Values estimated by a neural network for materials that may not exist.

formula; space group; system; theory; result
cubic BiAt4; #229; (2 1 1) facet; an ML model of the study of adsorption in HSE06+D4 (starting from r2SCAN+rVV10's structures); adsorption energy of CO by HSE06+D4 -0.24 eV
Pa7Se10; Cc; (100) surface; ML-r²SCAN; adsorption energy of H by r2SCAN -0.68 eV
Sc3SbSe3; P21/m; (001) surface; ML-RPBE; adsorption energy of O by RPBE 0.01 eV
Tl4ZrS4; P-1; (122) surface; ML-r²SCAN; adsorption energy of C by r2SCAN 4.73 eV
cubic Co3Ag; #223; (1 1 0) facet; an ML model of the study of adsorption in HSE06 (starting from r2SCAN's structures); adsorption energy of F by HSE06 -0.60 eV
cubic YZrIr4; #216; (1 1 0) facet; ML-r²SCAN; adsorption energy of NH3 by r2SCAN -1.34 eV
tetragonal SrP2PdAu5; #139; (0 0 1) facet; ML-r²SCAN; adsorption energy of H by r2SCAN 0.00 eV
monoclinic Th2Zr2C3; #12; (1 0 0) facet; an ML model of the study of adsorption in HSE06 (starting from r2SCAN's structures); adsorption energy of CO by HSE06 -2.53 eV